# ML estimates for real and hypothetical materials

[ML-r2SCAN+rVV10 with HSE06 band edges] Zn(N3)2 (P21/c), O on N's site (remark: further charges may be stable): transition level below conduction band (+1/0) = 3.01 eV
[ML-HSE06] PoS10Sc12Se5Te2 (C2/m, No. 12), Mn on the Sc site (remark: further charges may be stable): transition level below conduction band (+1/0) = 1.41 eV
[ML-HSE06] Be2CuO3 (Fdd2, No. 43), interstitial O (remark: further charges may be stable): transition level below conduction band (+1/0) = 3.02 eV
[ML-DD-RSH-CAM] LaPTe (Pnma), Te vacancy (remark: further charges may be stable): transition level below conduction band (+1/0) = 0.02 eV
[ML-HSE06] niobium trisulfide (P21/c, No. 14), N on the S site (remark: further charges may be stable): transition level below conduction band (+1/0) = 0.73 eV
[ML-HSE06] zirconium diselenide (P-3m1, No. 164), Si on the Zr site (remark: further charges may be stable): transition level below conduction band (+1/0) = 1.11 eV
[ML-r2SCAN with HSE06 band edges] InO6Sr2Ta (C2/m, No. 12), Pm on the Sr site (remark: further charges may be stable; 4f levels left out): transition level below conduction band (+1/0) = 0.55 eV
[ML-r2SCAN with HSE06 band edges] BeP2Sn (I-42d, No. 122), Sn on the P site (remark: further charges may be stable): transition level below conduction band (+1/0) = 1.30 eV
[ML-r2SCAN with HSE06 band edges] Hf2O8SbSr (P21/c, No. 14), vanadium on the Sr site (remark: further charges may be stable): transition level below conduction band (+1/0) = 0.99 eV
[ML-DD-RSH-CAM] Ba4O19Sb6 (I23, No. 197), Te on the O site (remark: further charges may be stable): transition level below conduction band (+1/0) = 1.13 eV
[ML-HSE06] BaGe2N2O2 (Pbcn, No. 60), S on the N site (remark: further charges may be stable): transition level below conduction band (+1/0) = 0.30 eV
[ML-r2SCAN+rVV10 with HSE06 band edges] HgTe2Zn (Pna21, No. 33), interstitial Te (remark: further charges may be stable): transition level below conduction band (+1/0) = 0.87 eV
[ML-HSE06] AgKSe4 (P212121, No. 19), Sb on the Se site (remark: further charges may be stable): transition level below conduction band (+1/0) = 1.36 eV
[ML-HSE06] K7RbGe8Bi8O32 (Pbcn), O vacancy (remark: further charges may be stable): transition level below conduction band (+1/0) = 2.17 eV
[ML-HSE06] In2O3 (Pbcn), Cl on O's site (remark: further charges may be stable): transition level below conduction band (+1/0) = 0.03 eV
[ML-r2SCAN with HSE06 band edges] zinc tantalate (Pbcn, No. 60), N on the O site (remark: further charges may be stable): transition level below conduction band (+1/0) = 3.39 eV
[ML-r2SCAN+rVV10 with HSE06 band edges] BeCdTe2 (I-42d, No. 122), In on the Cd site (remark: further charges may be stable): transition level below conduction band (+1/0) = 0.86 eV
[ML-HSE06] LaLuO3 (Pnma), La on Lu's site (remark: further charges may be stable): transition level below conduction band (+1/0) = 5.76 eV
[ML-r2SCAN with HSE06 band edges] CFNa3O3 (R-3c, No. 167), H on the O site (remark: further charges may be stable): transition level below conduction band (+1/0) = 2.90 eV
[ML-HSE06] SnGeO4 (I41md), Cl on O's site (remark: further charges may be stable): transition level below conduction band (+1/0) = 0.00 eV
[ML-r2SCAN with HSE06 band edges] LaO9Ta3 (C2/m, No. 12), Zr on the La site (remark: further charges may be stable): transition level below conduction band (+1/0) = 0.00 eV
[ML-r2SCAN+rVV10 with HSE06 band edges] Ag2BaSe4Sn (I222, No. 23), F on the Se site (remark: further charges may be stable): transition level below conduction band (+1/0) = 0.77 eV
[ML-HSE06] Tb3ONSe2 (C2/m), C on N's site (remark: further charges may be stable; 4f levels left out): transition level below conduction band (+1/0) = 2.04 eV
[ML-r2SCAN with HSE06 band edges] Ba3Sn2 (P43212), Cr on Sn's site (remark: further charges may be stable): transition level below conduction band (+1/0) = 0.58 eV
[ML-r2SCAN+rVV10 with HSE06 band edges] BeHg4Se5 (I-4, No. 82), F on the Se site (remark: further charges may be stable): transition level below conduction band (+1/0) = 0.01 eV
[ML-DD-RSH-CAM] Ge4In4K2Te13 (P21/c, No. 14), Sn on the In site (remark: further charges may be stable): transition level below conduction band (+1/0) = 0.58 eV
[ML-r2SCAN with HSE06 band edges] Bi3LaO7Ra (Pn-3, No. 201), Bi vacancy (remark: further charges may be stable): transition level below conduction band (+1/0) = 2.28 eV
[ML-DD-RSH-CAM] SrHfO3 (Pnma), Hg on Sr's site (remark: further charges may be stable): transition level below conduction band (+1/0) = 5.29 eV
[ML-HSE06] LaAs2 (P21/c), Ge on As's site (remark: further charges may be stable): transition level below conduction band (+1/0) = 0.33 eV
[ML-DD-RSH-CAM] WSe2 (P63/mmc), F on Se's site (remark: further charges may be stable): transition level below conduction band (+1/0) = 0.79 eV
[ML-HSE06] AsScSe3 (Pnma, No. 62), As on the Se site (remark: further charges may be stable): transition level below conduction band (+1/0) = 0.83 eV
[ML-DD-RSH-CAM] scandium arsenate (P3121, No. 152), Mo on the As site (remark: further charges may be stable): transition level below conduction band (+1/0) = 2.67 eV